Neural-network predictions for known or invented materials (not first-principles results)

ZnMnGa₄Se₈ (C2, no. 5) was studied in ML-r2SCAN+rVV10, where its E_f equals -0.76 eV/atom. Within ML-r2SCAN+rVV10, orthorhombic RuB₂(110) on orthorhombic CaH₂(011), lattice match 3 (remark: this method failed a lab check) is found to have an ideal work of separation (W_sep) of 1.71 J/m^2. Si/ZnSe0.75Te0.25 on Ge(001) was studied in ML-HSE06+SOC (remark: this method failed a lab check), where its conduction band discontinuity ΔE_c (positive if higher in the second layer) equals 0.73 eV. Within ML-r2SCAN+rVV10, amorphous Al47Hf26Ti16Ge11 oxide (remark: a learned potential made the glass) is found to have a formation energy per atom (E_form) of -3.20 eV/atom. the (0001) ZrTa₃C₄ surface (R3̄m, no. 166) was studied in ML-r2SCAN, where its work function equals 3.30 eV. TiTaPC (P3̄m1, no. 164) was studied in ML-r2SCAN, quasi-harmonic to first order, where its mean linear thermal expansion coefficient at room temperature from r2SCAN equals 6.1 ppm/°C. Within ML-r2SCAN, a neutral N vacancy in LaPdBN (P4/nmm) (N-rich) is found to have an E_form of 3.14 eV. Within an ML model of a learned potential, non-crystalline Ge₂₆As₉Te₆₅ is found to have a density (d) of 5.27 g/cm³. The (100) surface of AgCd2GaTe4 (I-42m) was studied in ML-r2SCAN, where its surface energy equals 0.35 J/m^2. KVSO₆ (P2₁2₁2₁, no. 19) was studied in ML-DD-r2SCANH with spin-orbit coupling, where its predicted band gap E_g equals 5.06 eV. A Se vacancy in Sb₂(SeO₃)₂(SeO₄) (C2/c, no. 15) was studied in ML-r2SCAN with HSE06 band edges (remark: further charges may be stable), where its E(+/0) - E_VBM equals 1.53 eV. Within ML-RPBE, the (010) Ca₂Ge₃ surface (Cmcm, no. 63) is found to have a DFT (RPBE) adsorption energy for H* of 0.06 eV.